Predictions of a model fitted to DFT for real and hypothetical materials.

crystal & space group & theory & result \\
\hline
rhombohedral MgCdGa$_2$ & R3m & ML-r2SCAN+rVV10 & average linear thermal expansivity at T = 300 K 22.1 ppm/K \\
Zr3TiAl3 & P6mm & ML-r2SCAN, quasi-harmonic to first order & average linear CTE at 300 K (r2SCAN) 8.1 ppm/K \\
rhombohedral Sc$_3$Nb$_3$Sn$_6$GePd$_7$ & R3 & ML-r2SCAN meta-GGA & average linear thermal expansivity at T = 300 K 8.4 ppm/K \\
cubic Na$_{12}$Sr$_4$Cd$_4$GeTe$_{12}$ & I23 & ML-r2SCAN, quasi-harmonic to first order & average linear CTE at 300 K (r2SCAN) 24.7 ppm/K \\
CuSi & Fd-3m & ML-r2SCAN, quasi-harmonic to first order & average linear CTE at 300 K (r2SCAN) 13.6 ppm/K \\
monoclinic Rb$_2$CrSe$_3$ & P2 & ML-r2SCAN+rVV10 & average linear thermal expansivity at T = 300 K 25.1 ppm/K \\
tetragonal La$_{16}$Ni$_{18}$Ge$_2$Os & I4/mmm & ML-r2SCAN, quasi-harmonic to first order & average linear CTE at 300 K (r2SCAN) 12.3 ppm/K \\
NbRh3 & Pm-3m & ML-r2SCAN meta-GGA & average linear thermal expansivity at T = 300 K 7.7 ppm/K \\
orthorhombic TiW$_5$ & Cmmm & ML-r2SCAN, quasi-harmonic to first order & average linear CTE at 300 K (r2SCAN) 4.8 ppm/K \\
monoclinic Pd$_3$Sn$_4$ & C2/m & ML-r2SCAN meta-GGA & average linear thermal expansivity at T = 300 K 13.9 ppm/K \\
triclinic Y$_7$LaMo$_4$N$_{16}$ & P$\bar{1}$ & ML-r2SCAN, quasi-harmonic to first order & average linear CTE at 300 K (r2SCAN) 6.8 ppm/K \\
orthorhombic Ta$_2$Cu$_2$IrPt & Amm2 & ML-r2SCAN, quasi-harmonic to first order & average linear CTE at 300 K (r2SCAN) 8.1 ppm/K \\
CoNb3Si8 & Pm-3m & ML-r2SCAN, quasi-harmonic to first order & average linear CTE at 300 K (r2SCAN) 8.1 ppm/K \\
trigonal Cu$_2$CdO$_4$ & P3m1 & ML-r2SCAN meta-GGA & average linear thermal expansivity at T = 300 K 8.6 ppm/K \\
trigonal NbWC & P3m1 & ML-r2SCAN meta-GGA & average linear thermal expansivity at T = 300 K 4.9 ppm/K \\
monoclinic BaCaAlTaO$_6$ & P2$_1$/m & ML-r2SCAN, quasi-harmonic to first order & average linear CTE at 300 K (r2SCAN) 8.8 ppm/K \\
orthorhombic Ti$_2$VO$_6$ & Pmn2$_1$ & ML-r2SCAN+U & average linear thermal expansivity at T = 300 K 7.2 ppm/K \\
cubic Co$_{24}$Pt$_5$ & I$\bar{4}$3m & ML-r2SCAN, quasi-harmonic to first order & average linear CTE at 300 K (r2SCAN) 11.9 ppm/K \\
orthorhombic Ni$_2$As & Pnma & ML-r2SCAN meta-GGA & average linear thermal expansivity at T = 300 K 15.3 ppm/K \\
Mg7ZnIn12 & P-1 & ML-r2SCAN meta-GGA & average linear thermal expansivity at T = 300 K 21.7 ppm/K \\
monoclinic Ba$_{10}$SrCa$_6$ & C2/m & ML-r2SCAN, quasi-harmonic to first order & average linear CTE at 300 K (r2SCAN) 20.0 ppm/K \\
cubic Ba$_9$GePt$_2$O$_3$ & Pm$\bar{3}$m & ML-r2SCAN meta-GGA & average linear thermal expansivity at T = 300 K 15.3 ppm/K \\
hexagonal Rh$_3$N & P6$_3$22 & ML-r2SCAN meta-GGA & average linear thermal expansivity at T = 300 K 7.9 ppm/K \\
hexagonal ThIrAl & P$\bar{6}$2m & ML-r2SCAN, quasi-harmonic to first order & average linear CTE at 300 K (r2SCAN) 8.9 ppm/K \\